Estimates for ideal, clean interfaces

[estimated r2SCAN+rVV10] MgWO4(−111)–TiAl(101) interface (remark: this method failed a lab check: a work of adhesion's change between two substrates): work of separation = 1.6 J m⁻²
[estimated r2SCAN+rVV10] I41/amd Sn(100) deposited on Cmcm YGe(010): work of separation = 1.6 J m⁻²
[estimated r2SCAN+rVV10] Pm-3m MgPd(100) deposited on Cmcm CaPtO3(011) (remark: this method failed a lab check: work of separation): work of separation = 3.8 J m⁻²
[estimated r2SCAN+rVV10] R-3c LaAlO3(01-12) deposited on Fm-3m Xe(111): work of separation = 0.2 J m⁻²
[estimated r2SCAN+rVV10] P-62m TaN(10-11) deposited on Fm-3m Pb(100): work of separation = 1.4 J m⁻²
[estimated r2SCAN+rVV10] P63/mmc Zr(10-10) deposited on I4/m Nb5Se4(100): work of separation = 2 J m⁻²
[estimated r2SCAN+rVV10] P63/mmc Nb4AlC3(0001) deposited on Fd-3m Si(110) (remark: this method failed a lab check: work of separation): work of separation = 3.9 J m⁻²
[estimated r2SCAN+rVV10] Fm-3m PbSe(111) on I4/mcm TlInTe2(100): work of separation = 0.3 J m⁻²